However they are worded, all statements below give machine-learned estimates of the named method's results, not calculations or measurements. Some random noise has been added.

The ML-HSE06 number for the capture energy (drop in energy on adding one neutral interstitial to the neutral cluster) of Ni at an interstitial site bound to a vacancy decorated with three P on adjacent substitutional sites in silicon is 3.2 eV.
If you need the pair binding strength (energy by which the neutral pair lies below its separate neutral constituents) for the 1NN complex of one La atom in place of a host Si atom with Zn occupying one Si site in SiGe, ordered as zinc blende (the real alloy is random), ML-HSE06 gives about 0.8 eV.
The ML-HSE06 functional places the complex binding energy (sum of the two neutral formation energies minus that of the neutral pair) for the 1NN complex of Cr occupying one Ge site with a substitutional Se atom in Ge (Fd-3m) at 1.82 eV.
The ML-HSE06 prediction for the total vacancy-dopant binding energy of the vacancy-centred GaBi3V cluster in Si (Fd-3m) (remark: all defects neutral) is about 6.72 eV.
The binding energy that ML-HSE06 assigns to the nearest-neighbour configuration of Br at a site normally held by Ge and the Mn_Si substitutional defect in SiGe (F-43m) (remark: all defects neutral) is 2.2 eV.
Note on one Li atom in an interstitial position paired with the Cd_Si substitutional defect at nearest-neighbour distance in Si (Fd-3m): binding energy (cost of moving the two defects far apart, all species neutral) with ML-HSE06 is 1.9 eV.
Property: binding energy of the added interstitial; system: an interstitial O atom held at the dopant-decorated vacancy In3V in Si (Fd-3m) (remark: all defects neutral); ML-HSE06 value: 1.6 eV.
The capture energy (drop in energy on adding one neutral interstitial to the neutral cluster) for Ge containing one Na atom in an interstitial position attached to a vacancy whose nearest neighbours include two Mg, according to ML-HSE06, is 1.63 eV.
In ML-HSE06, the association energy (energy released on pairing, with all species neutral) associated with the first-neighbour pair formed by Sc at an interstitial site and a single Fe atom replacing Si in SiGe (F-43m) is about 2.0 eV.
For a system consisting of the Cr interstitial held at a vacant site bordered by one Se in substitutional positions in Si, the ML-HSE06 attachment energy (one extra neutral interstitial joining a neutral cluster, positive if bound) is about 2.6 eV.
When Re on the Ge sublattice with one vanadium atom in an interstitial position as its nearest neighbour in SiGe (remark: all defects neutral) is treated with ML-HSE06, the binding energy is about 2.13 eV.
